Estimates, from a fitted model

# ML-estimated heat conductivity [W/(m K)]; ML-estimated temperature of fusion [K]
SrBi₂Se₄ 0.76 1206
Ho₂Zr₂O₇ 1.92 2556
TlGdTe₂ 0.86 1434
YSiO4 8.4 2110
BeSb (Pbca) 13.5 1147
Be₂NiAs 26.4 1356
SrH4SO6 1.04 735
TlPb₂Br₅ 0.358 652
Li2EuHoF8 3.06 1233
KGaTe2 (I-42d) 1.42 1005
La₀.₉₈Bi₀.₀₂Co₁.₉As₂ (I4/mmm) 11.0 1617
Rh3Fe3Sb4 7.2 1324
Na₄Cu₄Br₁₀O 0.80 624
Sn₀.₇Ca₀.₃S 0.98 1158
Mn₃H₁₂CSe₃O₁₉ 1.23 613
Fe3Si0.15Ge0.85 13.4 1447
Nb₀.₈₉V₀.₁₁S 10.2 1879
Ba₁₂CdSi₄P₁₄ 1.05 1616
Cs₆Be₈S₁₁ 1.69 1399
CsNa2Br3 0.90 896
Ba₀.₃La₀.₀₀₁F₂.₇ 1.05 291
In8S3.1Te11.9 (C2/c) 0.69 927
As₀.₅₄P₀.₄₆ 11.8 895
Sr₂La₃Sb₃Te₆O₅ 1.20 1344